Machine-learning estimates, not calculations

Calculations on Sb(0001) on SrO(110) (rock salt structure) with surrogate r2SCAN+rVV10 (remark: this method failed a lab check: a work of adhesion's change between two substrates) yield a reversible work per unit area to separate the interface into two free surfaces of 0.72 J/m².

Calculations on TbHg(100) on a tetragonal YSi$_{2}$(103) substrate with surrogate r2SCAN+rVV10 yield a work per unit area to separate the interface into two free surfaces of 2.44 J/m².

With surrogate r2SCAN+rVV10, we obtain for Bi$_{2}$Ru$_{2}$O$_{7}$(111) on an Y$_{4}$C$_{5}$(010) substrate a work per unit area to separate the interface into two free surfaces of 3.66 J/m².

With surrogate r2SCAN+rVV10, we obtain for Sb(0001) on ZrSi(210) (FeB structure) (remark: this method has passed no lab check, and failed one on pairs that react) a reversible work per unit area to separate the interface into two free surfaces of 1.09 J/m².

With surrogate r2SCAN+rVV10, we obtain for P63mc CdBr2(0001) [4H polytype] on P-3m1 Ag2BaS2(0001) a work per unit area to separate the interface into two free surfaces of 0.35 J/m².

With surrogate r2SCAN+rVV10, we obtain for the AlN(10$\bar{1}$0)–Re(0001) interface (remark: this method failed its lab check) a reversible work per unit area to separate the interface into two free surfaces of 2.82 J/m².

With surrogate r2SCAN+rVV10, we obtain for Co$_{2}$Si(100) on a La$_{2}$Pd$_{2}$O$_{5}$(100) substrate (remark: this method failed a lab check: work of separation) a work per unit area to separate the interface into two free surfaces of 2 J/m².

Calculations on Ru(0001) on a Ni$_{3}$Ge(111) substrate with surrogate r2SCAN+rVV10 yield a work per unit area to separate the interface into two free surfaces of 4.51 J/m².

Calculations on Pm-3m TbHg(100) on Pnma Sr2Si(001) with surrogate r2SCAN+rVV10 (remark: this method failed a lab check: work of separation) yield a work per unit area to separate the interface into two free surfaces of 1.6 J/m².

Calculations on Te(10$\bar{1}$0) on a Rb$_{2}$S$_{3}$(100) substrate with surrogate r2SCAN+rVV10 yield a work per unit area to separate the interface into two free surfaces of 0.31 J/m².

With surrogate r2SCAN+rVV10, we obtain for I-42d MgGeAs2(110) on R3m BaTiO3(11-20) a work per unit area to separate the interface into two free surfaces of 1.19 J/m².

Calculations on CuZn(110) on CaWO4(112) (scheelite structure) with surrogate r2SCAN+rVV10 (remark: this method failed a lab check: a work of adhesion's change between two substrates) yield a reversible work per unit area to separate the interface into two free surfaces of 0.55 J/m².

With surrogate r2SCAN+rVV10, we obtain for SrMg(110) on a MoP$_{2}$(010) substrate a work per unit area to separate the interface into two free surfaces of 1.98 J/m².

With surrogate r2SCAN+rVV10, we obtain for Au(110) on a cubic CsPbBr$_{3}$(100) substrate (remark: this method failed a lab check: work of separation) a work per unit area to separate the interface into two free surfaces of 0.74 J/m².

Calculations on the CoSi$_{2}$(110)–Al$_{3}$Sc(111) interface with surrogate r2SCAN+rVV10 (remark: this method has passed no lab check, and failed one on pairs that react) yield a reversible work per unit area to separate the interface into two free surfaces of 2.78 J/m².

Calculations on NdMg$_{2}$(111) on a ScNi$_{2}$(111) substrate with surrogate r2SCAN+rVV10 yield a work per unit area to separate the interface into two free surfaces of 2.9 J/m².